Estimates, from a fitted model

ML-estimated fundamental gap [eV]
Ag2O4SiCa: 2.76
HfAg2Te3 (P21/m): 0.51
Cs0.96Rb0.04Br: 7.03
Co0.94Cr0.06C2S2N2: 3.00
KCa2TaO6: 4.00
Sc3PbI3O4: 2.83
SrSm2S4 (Pnma): 2.82
InAu3O6: 1.86
Sr4SmInBr6O4: 4.09
NiCu2GeS4: 1.44
NaAs: 1.11
CsNa2Bi0.9La0.1O3: 3.06
Ga2MnS5Pb: 2.37
As2Li3Nd (P-3m1): 0.89
Ba1.4Mg0.6NaAg3Se5 (C2/m): 1.26
MnI1.92Cl0.08: 4.14
Si6H2O13: 8.17
Gd3Co2I3O5: 2.92
ordered Al0.5In1.5S3: 2.50
Ge0.73TePb0.27: 0.50
KTiCdS3F: 2.28
Ca2HfNF5: 4.46
In0.25Ga0.75As: 1.09
Al1.5B0.5O3: 7.86
cadmium peroxide (CdO2): 3.62
BaZn3CdSnS7: 2.72
SrCdSiAg2Se5: 1.88
Na4Hg(SiSe3)2: 2.44
ZnS0.33Se0.67: 2.86
Mn7Se5GeI (F-43m): 2.05
Cl0.99N0.01F3: 3.66
ZnS0.94Se0.06: 3.47